Formula, Functional, Unrelaxed work of separation W_sep [J/m²]
VN(100) contact to 1L GaS, ML-r²SCAN+rVV10, 0.49
CoSi2(110) contact to 1L BiOI, ML-r²SCAN+rVV10, 0.32